Surrogate-model predictions

Q: What does estimated r²SCAN+rVV10 give for tetragonal Mo2B (001) on cubic LiTl (100)?
A: The work of separation is 2.27 J/m².

Q: What does estimated r²SCAN+rVV10 give for tetragonal Cu2ZnSiTe4 (103) on tetragonal Cu2CdSiTe4 (103)?
A: The work of separation is 1.23 J/m².

Q: What does estimated r²SCAN+rVV10 give for the Rh (001)–BaO (001) interface (remark: this method failed a lab check: a work of adhesion's change between two substrates)?
A: The work of separation is 1.32 J/m².

Task: estimate the estimated r²SCAN+rVV10 result for P-43m Cu3TaSe4(110) on Fm-3m Rb2PtCl6(110).
Answer: work of separation 0.35 J/m²